Surrogate-model predictions

Q: What does estimated r2SCAN+rVV10 give for cubic ScSe(100) grown on monoclinic Ga$_{2}$S$_{3}$(010) (remark: this method failed a lab check: work of separation)?
A: The ideal work of separation (W$_{sep}$) is 0.84 J/m².

Q: What does estimated r2SCAN+rVV10 give for P63/mmc Ti(10-10) on P63mc InN(11-20) (remark: this method failed a lab check: work of separation)?
A: The ideal work of separation (W$_{sep}$) is 4.5 J/m².

Q: What does estimated r2SCAN+rVV10 give for rhombohedral BaSiF$_{6}$(11$\bar{2}$0) grown on rhombohedral Ba$_{2}$NF(0001)?
A: The ideal work of separation (W$_{sep}$) is 0.73 J/m².

Q: What does estimated r2SCAN+rVV10 give for P42/mnm RuO2(100) on I4/mmm OsAl2(101) (remark: this method failed a lab check: work of separation)?
A: The ideal work of separation (W$_{sep}$) is 4.47 J/m².

Q: What does estimated r2SCAN+rVV10 give for R32 Ni3Se2(01-12) on Pm-3m CsHgF3(100) (remark: this method failed a lab check: work of separation)?
A: The ideal work of separation (W$_{sep}$) is 0.63 J/m².

Task: estimate the estimated r2SCAN+rVV10 result for cubic LaZn(111) grown on hexagonal Ni$_{3}$N(0001).
Answer: ideal work of separation (W$_{sep}$) 3.19 J/m²

Task: estimate the estimated r2SCAN+rVV10 result for orthorhombic AuSn$_{4}$(010) grown on cubic V$_{3}$Ge(100).
Answer: ideal work of separation (W$_{sep}$) 2.48 J/m²

Q: What does estimated r2SCAN+rVV10 give for the Ru(0001)/KCl(110) (rock salt type) interface (remark: this method failed a lab check: a work of adhesion's change between two substrates)?
A: The separation work is 0.58 J/m².

Task: estimate the estimated r2SCAN+rVV10 result for rhombohedral RbErO$_{2}$(0001) grown on rhombohedral CaPtF$_{6}$(01$\bar{1}$2).
Answer: ideal work of separation (W$_{sep}$) 0.9 J/m²

Task: estimate the estimated r2SCAN+rVV10 result for cubic SrS(100) grown on orthorhombic BaZnOS(010).
Answer: ideal work of separation (W$_{sep}$) 0.34 J/m²

Q: What does estimated r2SCAN+rVV10 give for P4/mbm Hf3Ge2(110) on I4/mcm Nb5Ge3(110)?
A: The ideal work of separation (W$_{sep}$) is 4.01 J/m².

Task: estimate the estimated r2SCAN+rVV10 result for P63/mmc ScTe(10-11) on Cmcm CrB(010).
Answer: ideal work of separation (W$_{sep}$) 3.21 J/m²

Task: estimate the estimated r2SCAN+rVV10 result for rhombohedral RbLaO$_{2}$(10$\bar{1}$4) grown on orthorhombic SrSnO$_{3}$(001).
Answer: ideal work of separation (W$_{sep}$) 0.79 J/m²

Q: What does estimated r2SCAN+rVV10 give for hexagonal YSi$_{2}$(11$\bar{2}$0) grown on tetragonal BaS$_{3}$(100) (remark: this method failed a lab check: work of separation)?
A: The ideal work of separation (W$_{sep}$) is 1.58 J/m².

Q: What does estimated r2SCAN+rVV10 give for cubic GaSb(111)B grown on hexagonal Li$_{3}$P(10$\bar{1}$0)?
A: The ideal work of separation (W$_{sep}$) is 0.85 J/m².

Task: estimate the estimated r2SCAN+rVV10 result for orthorhombic Sr$_{2}$Nb$_{2}$O$_{7}$(010) grown on monoclinic Pb$_{2}$O$_{3}$(100).
Answer: ideal work of separation (W$_{sep}$) 0.97 J/m²

Q: What does estimated r2SCAN+rVV10 give for cubic CuAu$_{3}$(110) grown on cubic ScAl$_{3}$(100)?
A: The ideal work of separation (W$_{sep}$) is 3.24 J/m².

Q: What does estimated r2SCAN+rVV10 give for I4/mmm WSi2(001) on Fd-3m ScNi2(111)?
A: The ideal work of separation (W$_{sep}$) is 4.46 J/m².

Task: estimate the estimated r2SCAN+rVV10 result for Pm-3m SrTl(100) on Pm-3m KMgF3(100) (remark: this method failed a lab check: work of separation).
Answer: ideal work of separation (W$_{sep}$) 1.06 J/m²

Q: What does estimated r2SCAN+rVV10 give for cubic Cu$_{3}$TaSe$_{4}$(110) grown on cubic Li$_{3}$Sb(110)?
A: The ideal work of separation (W$_{sep}$) is 0.98 J/m².

Task: estimate the estimated r2SCAN+rVV10 result for Pm-3m TbMg(110) on I4/mcm CoSn2(100).
Answer: ideal work of separation (W$_{sep}$) 1.96 J/m²

Q: What does estimated r2SCAN+rVV10 give for P42/mnm TaO2(100) on C2/c LaNbO4(010) (remark: this method failed a lab check: work of separation)?
A: The ideal work of separation (W$_{sep}$) is 0.54 J/m².

Q: What does estimated r2SCAN+rVV10 give for P6/mmm ScB2(10-11) on I4/m Nb5Se4(110)?
A: The ideal work of separation (W$_{sep}$) is 1.76 J/m².

Task: estimate the estimated r2SCAN+rVV10 result for cubic NdPt$_{2}$(100) grown on cubic CuAu$_{3}$(100).
Answer: ideal work of separation (W$_{sep}$) 3.09 J/m²